Learned estimates of DFT results (not simulated directly).

1. Sr4Mg24Cu7Si in P6/mmm: ML-r²SCAN interband imaginary permittivity ε″ at 2 eV 15
2. Ca2AcCu3 in R-3m: ML-r²SCAN interband imaginary permittivity ε″ at 2 eV 8